Crystal  Symmetry  Theory  Permittivity at 633 nm (ε2)
Tm5BaTe4  Immm  ML-r2SCAN+rVV10  6.4
Y2Cr2SnSbPt4  P3m1  ML-DFT (r2SCAN)  16.3
CuAu2HgGa  P21/m  ML-DFT (r2SCAN)  19.2
monoclinic intermetallic NiPtZn3  #11  ML-DFT (r2SCAN)  17.8
tetragonal iron germanide (FeGe3)  #123  ML-DFT (r2SCAN)  31.7
monoclinic intermetallic Ba3Ag4In2  #12  ML-DFT (r2SCAN)  12.6
NdPtZnRh2  Imm2  ML-DFT (r2SCAN)  24.1
Sr3Ga2Ag4  C2/m  ML-DFT (r2SCAN)  14.0